Machine-learning estimates, not calculations

## fluorite CaF2, Pt interstitial [+2]
ML-estimated r2SCAN results
long-range migration barrier: 2.17 eV

## Y2O3 (space group Ia-3), migration of interstitial manganese, bixbyite, charge 0
ML-estimated r2SCAN results
migration barrier: 0.72 eV

## Si (space group Fd-3m), Zr interstitial with charge +1, diamond-cubic
ML-r2SCAN results
migration barrier: 2.37 eV

## Cu2O, interstitial Ti atoms, q = +3, cuprite
ML-predicted r2SCAN results
migration barrier: 0.73 eV

## BAs (space group F-43m), diffusing Ti interstitials in the +2 charge state, zinc-blende
ML-HSE06 results
diffusion barrier: 2.7 eV

## Al2O3 (space group R-3c), interstitial W diffusion, corundum, charge +6
estimated r2SCAN results
diffusion barrier: 4.93 eV

## NiSi (space group Pnma), substitutional Fe on the Ni sublattice diffusing with a Ni vacancy, orthorhombic
surrogate r2SCAN results
activation energy for migration: 2.53 eV

## bixbyite In2O3, interstitially diffusing H in charge state -1
ML-r2SCAN results
hopping barrier for long-range diffusion: 1.41 eV

## 4H-SiC, +1 state of N_C with a neighbouring V_C
estimated r2SCAN results
migration energy: 4.06 eV

## BeO (space group P63mc), Ru(i) in the 0 charge state, wurtzite
ML-estimated r2SCAN results
migration barrier: 1.03 eV

## AlAs, P atom at an interstitial site in the +3 charge state, zinc-blende
ML-estimated HSE06 results
long-range migration barrier: 1.54 eV

## CdTe, Sb_int [+5], zinc-blende
ML-r2SCAN results
energy barrier for diffusion (excluding formation): 1.54 eV

## La2O3 (space group P-3m1), +1 state of P_O–V_O pair, hexagonal
surrogate r2SCAN results
energy barrier for diffusion (excluding formation): 1.51 eV

## Si2N2O (space group Cmc21), interstitial Cr atom in the +3 charge state, orthorhombic
ML-predicted r2SCAN results
rate-limiting migration barrier: 0.73 eV

## quartz-type GeO2, Mn atom at an interstitial site carrying total charge +1
ML-predicted r2SCAN results
migration barrier: 0.31 eV

## HfSiO4 (space group I41/amd), Mn migration by the interstitial mechanism, zircon-type, charge +2
ML-estimated r2SCAN results
migration enthalpy: 0.36 eV

## zinc-blende GaSb, diffusing Ba interstitials carrying total charge +2
ML-r2SCAN results
migration barrier: 1.29 eV

## ZrO2 (space group P21/c), I_O–V_O pair in charge state +1, monoclinic
ML-predicted r2SCAN results
migration barrier: 2.85 eV